Wherever a method is named below, the value is a machine-learned estimate of what it would give, not a calculation or measurement. Some random noise has been added.

Question: For a layer of In(101) on a substrate of ZrSi2(001) (C49 structure) with C at 0.27 monolayer coverage sandwiched between them (remark: not checked against measurements), what is the relaxed adhesion energy (work per area to split the interface, minimized over which surface keeps the impurity) in surrogate r2SCAN meta-GGA? Answer: 1.03 J m⁻².
The predicted dopant segregation energy (positive if the dopant prefers the semiconductor interior to every interface site) for the Ag_i defect where Ta2Si meets Si(100) (remark: an idealized interface), using surrogate r2SCAN meta-GGA, is -1.48 eV.
This section concerns the CuPd(110)/WO3(010) (monoclinic tungsten trioxide structure) interface after the addition of H impurities at 6.3e14 cm⁻² (remark: not checked against measurements), whose work of adhesion (energy per area to part the interface into relaxed surfaces, leaving the impurity where the energy is lower) in surrogate r2SCAN meta-GGA is 0.2 J m⁻².
Here the pair binding energy for neutral defects (energy released on pairing) for the sodium interstitial neighboring the lithium interstitial in m-HfO₂ is given by surrogate HSE06 hybrid DFT as about 1.1 eV.
Here the work of separation (relaxed, with the impurity staying on whichever surface gives the lower energy) for the interface between Bi(0001) and WO3(001) (monoclinic tungsten trioxide structure) containing 1.1e15 O atoms per square centimetre (remark: this method failed a lab check: a work of adhesion's change between two substrates) is given by surrogate r2SCAN+rVV10 as about 0.4 J m⁻².
[surrogate r2SCAN meta-GGA] The minimum segregation energy (interface minus semiconductor interior, at the most favourable site) for Os (hcp) on Ge(110) with S on the Ge sublattice at the interface (remark: an idealized interface) is about -2.1 eV.
This section concerns F on N's site next to interstitial N in wurtzite GaN (P63mc), whose binding energy E$_{b}$ (neutral pair from neutral constituents, energy released on pairing) in surrogate HSE06 hybrid DFT is 3.4 eV.
If surrogate r2SCAN meta-GGA is used for the Ir(111)/Pd2Si(11-21) (Fe2P structure) boundary decorated with 9.4 B atoms per square nanometre (remark: not checked against measurements), the resulting work of adhesion (energy per area to part the interface into relaxed surfaces, leaving the impurity where the energy is lower) is about 2.33 J m⁻².
The surrogate HSE06 hybrid DFT number for the binding energy of the added interstitial of the defect in diamond-cubic Ge (Fd-3m) made by adding N at an interstitial site to the Se3V cluster (remark: all defects neutral) is about 1.36 eV.
